Machine-learning estimates, not calculations

Pm-3n Mo3Si(100) on P6/mmm AlB2(0001); ML-estimated r2SCAN+rVV10; work per unit area to separate the interface into two free surfaces: 3.78 J m-2
I4/mmm TiH2(101) with an I4/mmm Gd2BiO2(103) overlayer; ML-estimated r2SCAN+rVV10; work per unit area to separate the interface into two free surfaces: 1.15 J m-2